Estimated by a model fitted to DFT

AlAs, Al-vacancy-assisted migration of Al-site Lu, 3- charge state | estimated DFT (r2SCAN) | migration barrier 2.11 eV
CuAu-I ordered InGaAs2 [#115], Ga-site P next to the Cr interstitial, ordered mixed crystal | ML-estimated hybrid DFT (HSE06) (remark: shallow levels aren't counted) | transition level above valence band (+1/0) 0.61 eV
Si, substitutional N dopant next to the vanadium interstitial | ML-predicted hybrid DFT (HSE06) | binding energy (positive if they attract) (Fermi level at the conduction band's bottom) 2.1 eV
cubic Y2O3 [Ia-3], Si on Y's site next to interstitial N | ML-hybrid DFT (HSE06) (remark: shallow levels aren't counted) | transition level above valence band (+3/+2) 1.61 eV
wurtzite BeO [#186], Be-site Cu next to Be-site In | ML-hybrid DFT (HSE06) | binding energy (positive if they attract) (between neutral defects) 4.52 eV
monoclinic ZrO2, Zr-site Si next to Zr-site Sn | ML-estimated hybrid DFT (HSE06) | binding energy (positive if they attract) (Si_Zr(+1) + Sn_Zr(0) → Si_Zr–Sn_Zr(+1)) 0.31 eV
zircon-type ZrSiO4, Si-site Ca next to Si-site In | surrogate hybrid DFT (HSE06) (remark: shallow levels aren't counted) | transition level below conduction band (0/-1) 5.42 eV
4H-SiC, Si-site Be next to the N interstitial | estimated hybrid DFT (HSE06) | binding energy (positive if they attract) (Be_Si(0) + N_i(+2) → Be_Si–N_i(+2)) 3.29 eV
GaP, Co interstitial migration, neutral charge state | surrogate hybrid DFT (HSE06) | migration barrier 0.4 eV
hafnon (HfSiO4), O-site Ga next to Hf-site Mg | estimated hybrid DFT (HSE06) | binding energy (positive if they attract) (between neutral defects) 6.42 eV
ZnS [#216], Ge interstitial migration, zinc-blende, 2- charge state | surrogate hybrid DFT (HSE06) | migration barrier 1.1 eV
rutile GeO2, O-site Ga next to Ge-site Hf | ML-hybrid DFT (HSE06) | binding energy (positive if they attract) (between neutral defects) 0.06 eV